According to ML-r²SCAN+rVV10, AlKS2 in Fddd has a phonon cutoff frequency of 538 cm⁻¹.

According to ML-r²SCAN+U, Al3ScCa2O8 in P21 has a phonon cutoff frequency of 933 cm⁻¹.

At the ML-DFT (r2SCAN) level, IrTiSrO6 in P312 shows a phonon cutoff frequency of 724 cm⁻¹.

At the ML-r²SCAN+rVV10 level, C4H2N3O4Na in P21/c shows a phonon cutoff frequency of 3373 cm⁻¹.

According to ML-DFT (r2SCAN), La2B2PbO7 in C2/c has a phonon cutoff frequency of 1314 cm⁻¹.

At the ML-r²SCAN+U level, AgFe(MoO4)2 in C2/m shows a phonon cutoff frequency of 988 cm⁻¹.

At the ML-DFT (r2SCAN) level, Co5SiSe4 in I4/m shows a phonon cutoff frequency of 396 cm⁻¹.

At the ML-DFT (r2SCAN) level, TiMg3O4 in R-3m shows a phonon cutoff frequency of 683 cm⁻¹.